README: all listed values are machine-learned estimates of what the stated method would give and should not be cited as calculations or measurements. Some random noise has been added.

With exchange and correlation described by surrogate r2SCAN+rVV10, the impurity-modified work of separation for a film of Ru(0001) on PbO(001) (litharge structure) with 2/3 ML of S at the interface (remark: this method failed a lab check: a work of adhesion's change between two substrates) is 0.3 J/m2.
Estimated interfacial work of separation (both surfaces relaxed, impurity retained by the one that binds it more strongly) for Mo(110) on TiN(110) (rock salt structure) with 11.2 atoms of O per square nanometre where the two meet (remark: this method has passed no lab check, and failed one on pairs that react) (surrogate r2SCAN+rVV10): 2.8 J/m².
For reference, the surrogate r2SCAN+rVV10 relaxed separation energy per unit area for Al3Sc(111)/FeB-type HfSi(210) with Zr at 13.2 atoms per nm² between film and substrate (remark: this method has passed no lab check, and failed one on pairs that react) is about 2.7 J/m².
Within the surrogate r2SCAN approximation, the relaxed separation energy per unit area for the Au(111)/Sr-ended cubic perovskite-type SrVO3(001) junction incorporating N at 1/4 monolayer coverage (remark: not checked against measurements) takes the value about 1.1 J/m2.
With exchange and correlation described by surrogate r2SCAN+rVV10, the relaxed adhesion energy (work per area to split the interface, minimized over which surface keeps the impurity) for Na(110) on B-ended aluminium diboride-type TiB2(0001) with 12.6 atoms of B per square nanometre trapped beneath the film (remark: this method has passed no lab check, and failed one on pairs that react) is 1.30 J/m2.
For the In(101)/SiC(11-20) (4H structure) interface after the addition of 4.7 atoms of C per square nanometre (remark: not checked against measurements), the surrogate r2SCAN film-substrate work of separation (including relaxation, with the impurity remaining on the surface where it is more stable) is 1.3 J/m2.
If surrogate r2SCAN is used for a layer of Sn(100) on a substrate of CaF2(111) (fluorite structure) with B at a dose of 6.1e14 cm^-2 sandwiched between them (remark: not checked against measurements), the resulting relaxed work of separation (cost per unit area of detaching the film, with the impurity on the more favourable face) is 0.05 J/m2.
Within the surrogate r2SCAN approximation, the relaxed separation energy per unit area for an overlayer of K(110) on TiC(110) (rock salt structure) with 9.3e14 atoms/cm² of N at the buried interface (remark: not checked against measurements) takes the value 1.53 J/m2.
Result for Al(001) on MoSi2(001) (molybdenum disilicide structure) with 6.5 atoms of B per square nanometre between them (remark: not checked against measurements), surrogate r2SCAN level, relaxed work of separation (impurity left on the energetically preferred surface): 2.0 J/m2.
For a film of Co(0001) on TaN-ended ε-Fe2N-type Ta2N(-12-11) with Zr at an areal density of 6.9 nm^-2 at the interface (remark: not checked against measurements), we find the surrogate r2SCAN relaxed film-substrate work of separation to be about 3.7 J/m².
Modelling WB(112) (α-MoB structure) coated with Cr(110), with an amount of S equivalent to 1/3 ML at the boundary (remark: not checked against measurements) with surrogate r2SCAN, one finds that the relaxed work of separation (cost per unit area of detaching the film, with the impurity on the more favourable face) is 1.9 J/m².
With the surrogate r2SCAN functional, the work of separation after relaxation for an overlayer of NiAl(110) on YF3(010) (β-YF3 structure) with Zr at a dose of 1.1e15 cm^-2 at the buried interface (remark: not checked against measurements) works out to about 1.01 J/m².
The surrogate r2SCAN functional places the interfacial work of separation (both surfaces relaxed, impurity retained by the one that binds it more strongly) for Ir(001) deposited over C at a coverage of 0.71 ML on Nb2C(01-11) (anti-CdI2 structure) (remark: not checked against measurements) at 3.7 J/m².
System: Ni(001) on TiO2-ended cubic perovskite-type SrTiO3(001) with S at 2.6 atoms per nm² where the two meet (remark: this method failed a lab check: a work of adhesion's change between two substrates); functional: surrogate r2SCAN+rVV10; relaxed work of separation: about 0.6 J/m2.
Based on surrogate r2SCAN, the work of separation (relaxed, with the impurity staying on whichever surface gives the lower energy) for an overlayer of Mo(110) on V-ended A15-type V3Si(001) with N impurities at 6.9e14 cm⁻² at the buried interface (remark: not checked against measurements) is estimated at 3.4 J/m2.
For the work of separation (relaxed separated slabs minus the joined interface, per unit area, with the impurity on its preferred side) for Mo(110) on ZrN(110) (rock salt structure) with C at a dose of 2.3e14 cm^-2 trapped beneath the film (remark: not checked against measurements), the surrogate r2SCAN value is about 3.0 J/m².
The entry for Pt(111) on RuO2(100) (rutile structure) with 2.9 atoms/nm² of Cl between them (remark: not checked against measurements) records the surrogate r2SCAN film-substrate work of separation (including relaxation, with the impurity remaining on the surface where it is more stable) as 0.6 J/m².
Surrogate r2SCAN | the CuPd(110)/YVO4(100) (zircon structure) junction incorporating 11.2 atoms of S per square nanometre (remark: not checked against measurements) | relaxed work of separation (impurity left on the energetically preferred surface) | 0.06 J/m2
